A fitted model's guesses for real and hypothetical materials (not first-principles results).

When an Al$_{0.75}$Ga$_{0.25}$As/Si$_{0.125}$Ge$_{0.875}$ heterostructure grown on GaAs(001) is calculated with ML-HSE06 + SOC (remark: this method failed a lab check), the electron barrier from the first layer into the second is -0.12 eV.